Rough figures, taken from calculations and perturbed at random.

The short answer is that the approximate r²SCAN+rVV10 with HSE06 band edges hole barrier from the lower sheet into the upper for monolayer Mg(OH)2 stacked on monolayer ZrSSe (remark: unreliable, as it has next to no gap; this method failed a lab check: barrier for holes) is 0.10 eV.
We report the approximate r²SCAN+rVV10 with HSE06 band edges hole barrier from the lower sheet into the upper for Mo0.5W0.5S2 on WSe2 (remark: this method failed a lab check: barrier for holes) as 0.48 eV.
System: monolayer LaOBr stacked on monolayer WTeS (remark: this method failed a lab check: barrier for holes); functional: approximate r²SCAN+rVV10 with HSE06 band edges; hole barrier from the lower sheet into the upper: about 2.07 eV.
The approximate r²SCAN+rVV10 with HSE06 band edges data give the hole barrier from the lower sheet into the upper for Bi2Te2Se on GaS (remark: this method failed a lab check: barrier for holes) as -1.4 eV.
Turning to monolayer ZrNBr stacked on monolayer MoSe2 (remark: this method failed a lab check: barrier for holes), the approximate r²SCAN+rVV10 with HSE06 band edges hole barrier from the lower sheet into the upper amounts to 1.4 eV.
The approximate r²SCAN+rVV10 with HSE06 band edges data give the hole barrier from the lower sheet into the upper for monolayer Bi2Se3 stacked on monolayer SnSe2 (remark: this method failed a lab check: barrier for holes) as about -0.6 eV.
Question: For monolayer PtTeS stacked on monolayer MoSTe (remark: unreliable, as it has next to no gap; this method failed a lab check: barrier for holes), what is the hole barrier from the lower sheet into the upper in approximate r²SCAN+rVV10 with HSE06 band edges? Answer: about 0.67 eV.
The entry for YOBr on In2Se3-oct (remark: this method failed a lab check: barrier for holes) records the approximate r²SCAN+rVV10 with HSE06 band edges hole barrier from the lower sheet into the upper as about 1.14 eV.
For the hole barrier from the lower sheet into the upper for monolayer HfS3 stacked on monolayer SnS2 (remark: this method failed a lab check: barrier for holes), the approximate r²SCAN+rVV10 with HSE06 band edges value is about -0.6 eV.
The approximate r²SCAN+rVV10 with HSE06 band edges prediction for the hole barrier from the lower sheet into the upper of monolayer MoTe2 stacked on monolayer MoSeTe (remark: this method failed a lab check: barrier for holes) is about -0.4 eV.
